Machine-learning estimates, not calculations

At the ML-HSE06 level, Ga on O's site next to Te on O's site in HfZrO4 (Pc) (an ordered alloy) shows a pair binding energy (> 0 is attractive) for (Ga_O-Te_O)⁷⁺ from Ga_O⁵⁺ + Te_O²⁺ of -0.21 eV.
At the surrogate HSE06 level, the Li–S complex (Li_Si–S_C) in 4H-SiC (remark: shallow levels aren't counted) shows a (0/+) defect level above the top of the valence band of 0.54 eV.